Within ML-r2SCAN, BaNb4O11 (P6322, no. 182) is found to have a static εr of 121.